Predictions of a model fitted to DFT for known or invented materials:

BiBaKO₄ (I4mm)
functional: ML-r2SCAN shifted to the HSE06 gap
c-axis refractive index at 589 nm: 2.10

C14H14CuY4O6 (P-1)
functional: ML-r2SCAN+rVV10 shifted to the HSE06 gap
predicted onset–gap separation (E_onset − E_gap): 0.192 eV